# Surrogate-model predictions for possibly hypothetical materials

Calculations on Mo5Si3(110) on a tetragonal BaTiO3(110) substrate with ML-r2SCAN+rVV10 with HSE06 band edges (remark: this method failed a lab check) yield an electron barrier of -0.02 eV.

With ML-r2SCAN+rVV10 with HSE06 band edges, we obtain for CuSe2(010) on a BaAl2O4(0001) substrate (remark: this method failed a lab check) an electron barrier of 3.73 eV.

Calculations on Ag(100) on a Ca3SiO(100) substrate, fit 2 with ML-r2SCAN+rVV10 with HSE06 band edges (remark: this method failed a lab check) yield an electron barrier of 0.81 eV.

Calculations on P63/mmc La(0001) on P-4m2 InGaSb2(100) [zincblende (110)] with ML-r2SCAN+rVV10 with HSE06 band edges (remark: this method failed a lab check) yield an electron barrier of -0.08 eV.

With ML-r2SCAN+rVV10 with HSE06 band edges, we obtain for Cu(110) on a SrHCl(001) substrate (remark: this method failed a lab check) an electron barrier of 1.75 eV.

Calculations on TaTe2(20-1) on a B6As(10-11) substrate with ML-r2SCAN+rVV10 with HSE06 band edges (remark: this method failed a lab check) yield an electron barrier of 1.25 eV.

With ML-r2SCAN+rVV10 with HSE06 band edges, we obtain for hexagonal Co(10-11) on a Si2N2O(010) substrate (remark: this method failed a lab check) an electron barrier of 4.10 eV.

With ML-r2SCAN+rVV10 with HSE06 band edges, we obtain for Pm-3m PrB6(111) on R-3m Ca2AsI(0001) (remark: this method failed a lab check; 4f levels left out) an electron barrier of 0.78 eV.

Calculations on F-43m NiMnSb(100) on P-43m Cu3VSe4(100) with ML-r2SCAN+rVV10 with HSE06 band edges (remark: this method failed a lab check) yield an electron barrier of 0.57 eV.

Calculations on NbSi2(10-10) on an InAs(110) substrate with ML-r2SCAN+rVV10 with HSE06 band edges (remark: this method failed a lab check) yield an electron barrier of -0.28 eV.

Calculations on LaTe(100) on a Ba3P2O8(0001) substrate with ML-r2SCAN+rVV10 with HSE06 band edges (remark: this method failed a lab check) yield an electron barrier of 2.49 eV.

With ML-r2SCAN+rVV10 with HSE06 band edges, we obtain for YZn(110) on a Cu3TaS4(110) substrate (remark: this method failed a lab check) an electron barrier of 0.77 eV.

Calculations on Ta5N6(0001) on a HfS3(001) substrate with ML-r2SCAN+rVV10 with HSE06 band edges (remark: this method failed a lab check) yield an electron barrier of 0.11 eV.

Calculations on Re(10-10) on a Bi2Se3O10(11-1) substrate with ML-r2SCAN+rVV10 with HSE06 band edges (remark: this method failed a lab check) yield an electron barrier of 1.64 eV.

With ML-r2SCAN+rVV10 with HSE06 band edges, we obtain for LaRh(111) on a La2Zr2O7(110) substrate (remark: this method failed a lab check) an electron barrier of 1.39 eV.

Calculations on P4/mmm TiAl(110) on P3121 AlPO4(10-10), fit 2 with ML-r2SCAN+rVV10 with HSE06 band edges (remark: this method failed a lab check) yield an electron barrier of 0.84 eV.

Calculations on Nb4O5(101) on a MgO(100) substrate with ML-r2SCAN+rVV10 with HSE06 band edges (remark: this method failed a lab check) yield an electron barrier of 2.71 eV.

Calculations on TiRu(110) on a GaS(0001) substrate with ML-r2SCAN+rVV10 with HSE06 band edges (remark: this method failed a lab check) yield an electron barrier of 0.67 eV.

Calculations on P4/mmm BaNb7O9(001) on Pnma Sb2Se3(100) with ML-r2SCAN+rVV10 with HSE06 band edges (remark: this method failed a lab check) yield an electron barrier of 0.01 eV.

Calculations on Al(100) on a LiC(101) substrate with ML-r2SCAN+rVV10 with HSE06 band edges (remark: this method failed a lab check) yield an electron barrier of 0.79 eV.

With ML-r2SCAN+rVV10 with HSE06 band edges, we obtain for TiW(111) [bcc (111)] on a MgTe(11-20) substrate (remark: this method failed a lab check) an electron barrier of 1.04 eV.

With ML-r2SCAN+rVV10 with HSE06 band edges, we obtain for Ni3S2(10-11) on an AlPO4(10-10) substrate (remark: this method failed a lab check) an electron barrier of 1.39 eV.

With ML-r2SCAN+rVV10 with HSE06 band edges, we obtain for Ag(110) on an YNiSb(110) substrate (remark: this method failed a lab check) an electron barrier of 0.27 eV.

Calculations on R-3m As(0001) on I4/mmm Th2N2Te(101) with ML-r2SCAN+rVV10 with HSE06 band edges (remark: this method failed a lab check) yield an electron barrier of 2.28 eV.

Calculations on Fm-3m Rh(110) on Fddd Sc2Te3(001) with ML-r2SCAN+rVV10 with HSE06 band edges (remark: this method failed a lab check) yield an electron barrier of 0.25 eV.

With ML-r2SCAN+rVV10 with HSE06 band edges, we obtain for NbAs(101) on an AgInTe2(001) substrate (remark: this method failed a lab check) an electron barrier of 0.38 eV.

Calculations on Ag(111) on a ZnV2O6(10-1) substrate with ML-r2SCAN+rVV10 with HSE06 band edges (remark: this method failed a lab check) yield an electron barrier of 0.49 eV.

Calculations on Y2BiO2(001) on an AlInP2(001) [zincblende (100)] substrate with ML-r2SCAN+rVV10 with HSE06 band edges (remark: this method failed a lab check) yield an electron barrier of 0.93 eV.

Calculations on V3Sb(100) on a CsPbCl3(110) substrate with ML-r2SCAN+rVV10 with HSE06 band edges (remark: this method failed a lab check) yield an electron barrier of 0.81 eV.

Calculations on P42/mnm TaO2(110) on Fm-3m Li2O(111) with ML-r2SCAN+rVV10 with HSE06 band edges (remark: this method failed a lab check) yield an electron barrier of 3.91 eV.

Calculations on Pm-3m LaB6(111) on Fm-3m Li3Sb(111) with ML-r2SCAN+rVV10 with HSE06 band edges (remark: this method failed a lab check) yield an electron barrier of 0.87 eV.

Calculations on Rh(110) on a LiI(100) substrate with ML-r2SCAN+rVV10 with HSE06 band edges (remark: this method failed a lab check) yield an electron barrier of 2.61 eV.